Estimates for ideal, clean interfaces

compound, functional, remark, work of separation [J/m²]
P4/mmm Ba2Nb5O9(001) on Im-3m W(110), estimated r2SCAN+rVV10, -, 2
film of SiC(110) (F-43m) on rhombohedral CuRhO2(01-12), estimated r2SCAN+rVV10, -, 3.31
film of cubic Nb3Sn(111) on trigonal SrZn2As2(0001), estimated r2SCAN+rVV10, this method failed a lab check: work of separation, 2.61
film of tetragonal TaO2(100) on orthorhombic TiGe2(111), estimated r2SCAN+rVV10, -, 1.23
P213 PdGa(100) on P42/n Zr3Si(100), estimated r2SCAN+rVV10, -, 3.1
film of cubic HfRu(110) on tetragonal ZnSnP2(110), estimated r2SCAN+rVV10, this method failed a lab check: work of separation, 2.82
film of tetragonal PdHg(101) on hexagonal Si3N4(11-20), estimated r2SCAN+rVV10, this method failed a lab check: work of separation, 1.41
film of B20 PdGa(110) on α-V2C(010), estimated r2SCAN+rVV10, -, 3.57